Estimates, from a fitted model

Columns: ML-estimated bulk modulus [gigapascals]; ML-estimated thermal conductivity λ [W/(m K)]; ML-estimated volume per atom [Å³]; ML-estimated Debye temperature Θ_D [K]
La0.04Er0.96 (#194) 44 9 31 190
Al0.28Fe0.72HO2 160 5.7 8.5 650
Sc2CoO4 180 6.8 11.6 600
Ba0.92Co4Sb0.8Ti11.2 100 3.9 17.0 340
TiAs12 (#139) 53 4.1 21 290
Sr2FeReO6 (strontium iron rhenium oxide) 170 2.9 12.3 400
EuPt3S4 110 3.3 19.0 220
Y0.992La0.008As0.994P0.006S4 43 2.1 23 270
ZnO4 55 2.9 12.1 380
CaAgSF 69 1.7 17.3 310
K2SClF5 16 0.9 18.5 210
TmInO2 100 4.0 15.8 290
SrReH9 26 2.2 9.7 320
Ca2Rh (P63/mmc) 44 36 27 230
Ca3Zn2B2C4O16 90 2.0 10.6 500
K3Fe3SnCl11 22 0.77 26 210